{"compound": "melt-quenched amorphous Al-O-N (N/(N+O) = 0.4)", "method": "ML-r²SCAN", "remark": "a learned potential made the glass", "predicted band gap E_g including band-tail states [eV]": 2.87}
{"compound": "amorphous Ge21Sb12Se46S21", "method": "ML-r²SCAN+D3", "remark": "a learned potential made the glass", "predicted E_g excluding tail states [eV]": 1.90}
{"compound": "melt-quenched amorphous SiLaTiOx (Si:La:Ti = 82:14:4)", "method": "ML-r²SCAN", "remark": "a learned potential made the glass", "predicted band gap E_g including band-tail states [eV]": 3.94}
{"compound": "melt-quenched amorphous Ga–Ge–Si–S (13 at.% Ga, 29 at.% Ge, 5 at.% Si and 53 at.% S)", "method": "ML-HSE", "remark": "a learned potential made the glass", "predicted E_g excluding tail states [eV]": 2.34}